compound	theory	result
KAs(001)/GeS(001) interface	ML-r2SCAN+rVV10 with HSE06 band edges	barrier height for holes going from KAs to GeS 0.96 eV
Sr$_2$NI(11$\bar{2}$0)/hexagonal MoTe$_2$(0001) interface, coincidence cell 2	ML-r2SCAN+rVV10 with HSE06 band edges	barrier height for holes going from Sr$_2$NI to MoTe$_2$ 0.33 eV
Cu$_2$CdSnS$_4$(001)/Te$_3$SeO$_8$(001) interface	ML-r2SCAN+rVV10 with HSE06 band edges	barrier height for holes going from Cu$_2$CdSnS$_4$ to Te$_3$SeO$_8$ 2.13 eV
Ta$_2$O$_5$(110)/Te$_4$O$_9$(0001) interface	ML-r2SCAN+rVV10 with HSE06 band edges	barrier height for holes going from Ta$_2$O$_5$ to Te$_4$O$_9$ 0.52 eV
RbO(011)/BP(111)B interface, coincidence cell 2	ML-r2SCAN+rVV10 with HSE06 band edges	barrier height for holes going from RbO to BP -0.01 eV
Ba$_2$ZrS$_4$(001)/CaPtO$_3$(110) interface	ML-r2SCAN+rVV10 with HSE06 band edges	barrier height for holes going from Ba$_2$ZrS$_4$ to CaPtO$_3$ -0.30 eV
PtAs$_2$(100)/Zn$_3$Mo$_2$O$_9$(10$\bar{2}$) interface	ML-r2SCAN+rVV10 with HSE06 band edges	barrier height for holes going from PtAs$_2$ to Zn$_3$Mo$_2$O$_9$ 2.20 eV
NaAlF$_4$(010)/SrAu$_2$O$_4$(112) interface	ML-r2SCAN+rVV10 with HSE06 band edges	barrier height for holes going from NaAlF$_4$ to SrAu$_2$O$_4$ -3.38 eV
TeO$_2$(101)/Bi$_2$SiO$_5$(110) interface	ML-r2SCAN+rVV10 with HSE06 band edges	barrier height for holes going from TeO$_2$ to Bi$_2$SiO$_5$ -0.33 eV
CsHgF$_3$(100)/SrBr$_2$(100) interface	ML-r2SCAN+rVV10 with HSE06 band edges	barrier height for holes going from CsHgF$_3$ to SrBr$_2$ -0.51 eV
Sr$_2$GeSe$_4$(010)/BaZrN$_2$(001) interface	ML-r2SCAN+rVV10 with HSE06 band edges	barrier height for holes going from Sr$_2$GeSe$_4$ to BaZrN$_2$ -1.21 eV
R-3c RhF3(10-14) on P63/mmc BaNiO3(11-20)	ML-r2SCAN+rVV10 with HSE06 band edges	barrier height for holes going from RhF$_3$ to BaNiO$_3$ 0.69 eV
Pnma Sr3GeO(100) on R-3m SnSb2Te4(0001)	ML-r2SCAN+rVV10 with HSE06 band edges	barrier height for holes going from Sr$_3$GeO to SnSb$_2$Te$_4$ 0.46 eV
Al5C3N (0001) (P6_3/mmc) on a cesium hexachloroplatinate (111) (Fm-3m) substrate	ML-r2SCAN+rVV10 with HSE06 band edges	barrier height for holes going from Al$_5$C$_3$N to Cs$_2$PtCl$_6$ 2.07 eV
hexagonal GaN(11$\bar{2}$0)/NaScO$_2$(10$\bar{1}$4) interface	ML-r2SCAN+rVV10 with HSE06 band edges	barrier height for holes going from GaN to NaScO$_2$ 1.65 eV
LiO(10$\bar{1}$2)/RbYS$_2$(0001) interface, coincidence cell 2	ML-r2SCAN+rVV10 with HSE06 band edges	barrier height for holes going from LiO to RbYS$_2$ -2.46 eV